Surrogate-model predictions

Calculations on Zr5Si3(10-11) (P6_3/mcm) covered by MgAu(110) (Pm-3m) with ML-estimated r2SCAN+rVV10 yield a work of interfacial separation of 2.32 J m-2. With ML-estimated r2SCAN+rVV10, we obtain for B(10-11) (R-3m) covered by CaGeN2(110) (I-42d) a work of interfacial separation of 2.95 J m-2. With ML-estimated r2SCAN+rVV10, we obtain for Si(100) (Fd-3m) covered by RbTbSe2(10-14) (R-3m) a work of interfacial separation of 0.87 J m-2. Calculations on Li(100) (Im-3m) covered by TaSb2(10-1) (C2/m) with ML-estimated r2SCAN+rVV10 yield a work of interfacial separation of 1.8 J m-2. With ML-estimated r2SCAN+rVV10, we obtain for ZnSnF6(01-12) (R-3) covered by ZrSi(111) (Cmcm) (remark: this method failed a lab check: work of separation) a work of interfacial separation of 1.06 J m-2. With ML-estimated r2SCAN+rVV10, we obtain for Cmcm NiB(110) on Pm-3m Ni3Si(110) a work of interfacial separation of 5 J m-2. With ML-estimated r2SCAN+rVV10, we obtain for ZrGeTe4(010) (Cmc2_1) covered by NbRh3(100) (Pm-3m) (remark: this method failed a lab check: work of separation) a work of interfacial separation of 2.54 J m-2. Calculations on Pm-3m Ti3AlC(110) on R-3m RbLuSe2(10-14) with ML-estimated r2SCAN+rVV10 (remark: this method failed a lab check: work of separation) yield a work of interfacial separation of 1.65 J m-2. Calculations on TaIr3(111) (Pm-3m) covered by CuS(0001) (P6_3/mmc) with ML-estimated r2SCAN+rVV10 yield a work of interfacial separation of 2.6 J m-2. With ML-estimated r2SCAN+rVV10, we obtain for Ba2PdF6(100) (Cmce) covered by LiBr(100) (Fm-3m) a work of interfacial separation of 0.57 J m-2. Calculations on CaBr2(010) (Pnnm) covered by Hf2S(10-12) (P6_3/mmc) with ML-estimated r2SCAN+rVV10 (remark: this method failed a lab check: work of separation) yield a work of interfacial separation of 0.82 J m-2. Calculations on I4/m Ta4N5(100) on I4/mmm Bi2O2Se(112) with ML-estimated r2SCAN+rVV10 (remark: this method failed a lab check: work of separation) yield a work of interfacial separation of 2.05 J m-2. With ML-estimated r2SCAN+rVV10, we obtain for Fd-3m ZrMo2(111) on P63/mmc Ti2GaC(0001) a work of interfacial separation of 5.4 J m-2. With ML-estimated r2SCAN+rVV10, we obtain for Fm-3m Al(111) on P63/mcm Zr5Al3C(0001) a work of interfacial separation of 2.89 J m-2. With ML-estimated r2SCAN+rVV10, we obtain for TiS2(0001) (P-3m1) covered by LaMg3(111) (Fm-3m) (remark: this method failed a lab check: work of separation) a work of interfacial separation of 2.07 J m-2. With ML-estimated r2SCAN+rVV10, we obtain for ErNiSb(110) (F-43m) covered by HfW2(110) (Fd-3m) (remark: this method failed a lab check: work of separation) a work of interfacial separation of 3.34 J m-2. Calculations on Pm-3m VTc(100) on P4/mmm MnAl(001) with ML-estimated r2SCAN+rVV10 yield a work of interfacial separation of 4.88 J m-2. With ML-estimated r2SCAN+rVV10, we obtain for Sb2Te(0001) (P-3m1) covered by Ru7B3(0001) (P6_3mc) a work of interfacial separation of 2.84 J m-2. Calculations on K2PtCl6(100) (Fm-3m) covered by Rb2PtCl6(100) (Fm-3m) with ML-estimated r2SCAN+rVV10 yield a work of interfacial separation of 0.22 J m-2. With ML-estimated r2SCAN+rVV10, we obtain for Sr3Ti2O7(001) (I4/mmm) covered by HfB2(0001) (P6/mmm) (remark: this method failed a lab check: work of separation) a work of interfacial separation of 1.51 J m-2. With ML-estimated r2SCAN+rVV10, we obtain for MgRh2O4(110) (Fd-3m) covered by Fe3O4(110) (Fd-3m) (remark: this method failed a lab check: work of separation) a work of interfacial separation of 2.7 J m-2. Calculations on V3B2(100) (P4/mbm) covered by AuSn4(110) (Ccce) with ML-estimated r2SCAN+rVV10 yield a work of interfacial separation of 3.02 J m-2. With ML-estimated r2SCAN+rVV10, we obtain for GeTe(100) (Fm-3m) covered by AlAs(100) (F-43m) a work of interfacial separation of 1.05 J m-2. Calculations on Cu(100) (Fm-3m) covered by Ir(110) (Fm-3m) with ML-estimated r2SCAN+rVV10 yield a work of interfacial separation of 4.16 J m-2. Calculations on ZrSiO4(110) (I4_1/amd) covered by ZrN(100) (Fm-3m) with ML-estimated r2SCAN+rVV10 (remark: this method failed a lab check: work of separation) yield a work of interfacial separation of 1.05 J m-2. Calculations on P63/mmc AuSn(10-11) on Fddd TiSi2(001) with ML-estimated r2SCAN+rVV10 yield a work of interfacial separation of 2.14 J m-2. With ML-estimated r2SCAN+rVV10, we obtain for Y2C(0001) (R-3m) covered by Sr(10-10) (P6_3/mmc) a work of interfacial separation of 1.12 J m-2. Calculations on ZrO2(110) (Fm-3m) covered by HfO2(001) (P4_2/nmc) with ML-estimated r2SCAN+rVV10 yield a work of interfacial separation of 2.37 J m-2. With ML-estimated r2SCAN+rVV10, we obtain for W5Si3(101) covered by Ag(001) (remark: this method has passed no lab check, and failed one on pairs that react) a work of separation (WoS) of 2.5 J m-2. With ML-estimated r2SCAN+rVV10, we obtain for Ti2GaN(0001) (P6_3/mmc) covered by TiSi2(001) (Fddd) a work of interfacial separation of 4.44 J m-2. Calculations on TbHg(100) (Pm-3m) covered by Ta2C(0001) (P-3m1) with ML-estimated r2SCAN+rVV10 yield a work of interfacial separation of 3.33 J m-2. Calculations on YPO4(110) (I4_1/amd) covered by Ti2O(0001) (P-3m1) with ML-estimated r2SCAN+rVV10 (remark: this method failed a lab check: work of separation) yield a work of interfacial separation of 2.05 J m-2.